## P2_1/c Ag2SiS3(001)/Fm-3m MnS(100) heterojunction
ML-r2SCAN+rVV10 with HSE06 band edges results
barrier height for holes going from Ag2SiS3 to MnS: -0.59 eV

## Pa-3 SrN2O6(100)/R-3m Cs2O(10-14) heterojunction
ML-r2SCAN+rVV10 with HSE06 band edges results
barrier height for holes going from SrN2O6 to Cs2O: -4.75 eV